Surrogate-model predictions

Calculations on tantalum-vacancy-assisted migration of tantalum-site iron in rock salt tantalum monocarbide [Fm3̄m, No. 225] with surrogate r2SCAN meta-GGA yield a migration barrier of 4.51 eV.
With estimated HSE06 hybrid DFT, we obtain for interstitial chromium (Crᵢ) diffusion in corundum aluminium oxide [R3̄c, No. 167] (+1 charge state) a migration barrier of 3.2 eV.
Calculations on interstitial vanadium diffusion in zinc blende indium(III) phosphide [F4̄3m, No. 216] (+2 charge state) with ML-predicted HSE06 hybrid DFT yield a migration barrier of 1.43 eV.
Calculations on germanium-vacancy-assisted migration of germanium-site gallium in diamond-cubic germanium [Fd3̄m, No. 227] (+1 charge state) with ML-r2SCAN meta-GGA yield a migration barrier of 1.09 eV.
With estimated r2SCAN meta-GGA, we obtain for silicon-vacancy-assisted migration of silicon-site ruthenium in orthorhombic nickel monosilicide [Pnma, No. 62] a migration barrier of 1.94 eV.
Calculations on interstitial platinum (Ptᵢ) diffusion in rutile germanium oxide [P4₂/mnm, No. 136] (+2 charge state) with surrogate r2SCAN meta-GGA yield a migration barrier of 1.21 eV.
With surrogate HSE06 hybrid DFT, we obtain for interstitial tantalum (Taᵢ) diffusion in zircon-type ZrSiO₄ [I4₁/amd, No. 141] (+3 charge state) a migration barrier of 0.64 eV.
With estimated r2SCAN meta-GGA, we obtain for Sb migration by the interstitial mechanism in Si [Fd-3m] (diamond-cubic, charge 0) a migration barrier of 0.83 eV.
Calculations on Fe migration by the interstitial mechanism in SiC [P63mc] (4H, charge +3) with ML-r2SCAN meta-GGA yield a migration barrier of 2.78 eV.
With ML-estimated r2SCAN meta-GGA, we obtain for yttrium-vacancy-assisted migration of yttrium-site strontium in rhombohedral yttrium oxyfluoride [R3̄m, No. 166] (-4 charge state) a migration barrier of 2.91 eV.
With ML-estimated r2SCAN meta-GGA, we obtain for interstitial aluminum (Alᵢ) diffusion in zinc blende gallium(III) arsenide [F4̄3m, No. 216] (neutral) a migration barrier of 1.16 eV.
With ML-predicted r2SCAN meta-GGA, we obtain for oxygen-vacancy-assisted migration of oxygen-site arsenic in polar orthorhombic hafnium dioxide [Pca2₁, No. 29] (+1 charge state) a migration barrier of 2.04 eV.
With ML-predicted r2SCAN meta-GGA, we obtain for interstitial bromine (Brᵢ) diffusion in α-quartz silicon dioxide [P3₂21, No. 154] (+3 charge state) a migration barrier of 0.93 eV.
Calculations on interstitial zinc (Znᵢ) diffusion in diamond-cubic carbon [Fd3̄m, No. 227] (neutral) with surrogate HSE06 hybrid DFT yield a migration barrier of 2.67 eV.
Calculations on Pd migration by the interstitial mechanism in GaP [F-43m] (zinc-blende, charge 0) with surrogate HSE06 hybrid DFT yield a migration barrier of 0.5 eV.
Calculations on interstitial molybdenum (Moᵢ) diffusion in bixbyite scandium(III) oxide [Ia3̄, No. 206] (+6 charge state) with surrogate r2SCAN meta-GGA yield a migration barrier of 2.4 eV.